Tl2PbZrSe4 (C2/c, no. 15)
functional: ML-r²SCAN+rVV10
energy separation between the two lowest conduction bands: 0.33 eV

B8H10N4 (P2_1/c, no. 14)
functional: ML-r²SCAN+rVV10
energy separation between the two lowest conduction bands: 0.02 eV

barium monofluorophosphate (BaPO3F) (P2_1/c, no. 14)
functional: ML-r2SCAN
energy separation between the two lowest conduction bands: 0.89 eV

C38H32O4Hf4 (P-1, no. 2)
functional: ML-r²SCAN+rVV10
energy separation between the two lowest conduction bands: 0.05 eV